According to ML-r²SCAN, Ga5Pd4Rh (space group P4/mmm) has a Young's modulus of 102 GPa.